Surrogate-model predictions

cubic PmPo(100) covered by Cu3Au-type HfIr3(100)
functional: surrogate r2SCAN+rVV10
work of separation: 3.17 J m-2